Estimates, from a fitted model

For each compound: ML-estimated enthalpy of formation ΔH_f [eV/atom]; ML-estimated bulk modulus [gigapascals]; ML-estimated thermal conductivity [W/(m K)]; ML-estimated fusion temperature [K]; ML-estimated Debye temperature [K]
Co0.8Mn0.2AsO5.5H4: -1.26, 53, 2.16, 770, 414
Dy2SiO5: -3.71, 112, 3.28, 2244, 427
TiW2: -0.02, 245, 54, 2825, 363
Y2SeO2: -3.57, 114, 8.2, 2341, 415
Cu3AuSe2: -0.16, 75, 0.65, 1116, 182
K2NaLaBr6: -2.11, 15.1, 0.63, 865, 152
SmSeI (space group Pnma): -1.93, 26.5, 1.13, 1513, 159
KSmIBr3: -2.01, 14.2, 0.57, 861, 129
HfBr4 (space group P2/c): -1.58, 11.7, 0.96, 693, 116
Gd(BrO)3: -1.48, 31.9, 1.50, 812, 182
EuSn2: -0.66, 44.8, 11.2, 1208, 192
LiZrO2: -3.03, 132, 32.1, 2027, 569
Eu3IO4: -3.14, 90, 3.07, 2002, 279
Mo2Sm: 0.06, 133, 19.4, 1823, 239
Ta1.03S1.98Te0.02: -1.17, 54, 11.5, 1658, 245
NbIr2Sb: -0.40, 226, 12.7, 1999, 231
KGd5O8: -3.57, 120, 2.00, 2326, 371
Ag2Cu7: 0.03, 131, 272, 1192, 295
Nb3O8: -2.79, 120, 3.64, 1744, 424
ZrSnO4: -2.90, 199, 11.7, 2331, 551
La4P3: -1.51, 78, 4.07, 2065, 265
LiRh3: -0.11, 180, 54, 1589, 398
IrMn2: -0.26, 167, 23.4, 1940, 371
RbPt3: -0.10, 113, 19.1, 1492, 189
Nb2S5 (space group P212121): -0.99, 42.0, 2.76, 1283, 293
Cu3BiTe3: -0.17, 35.4, 0.68, 915, 162
Hf2FeCo: -0.40, 157, 24.3, 1747, 310
Fe2Cu: 0.09, 136, 57, 1344, 381
HgPb2: -0.01, 38.1, 20.5, 491, 91.1
Y4RuCl4: -1.78, 45.6, 1.45, 1314, 264
Hf3Ir5: -0.86, 259, 12.3, 2771, 287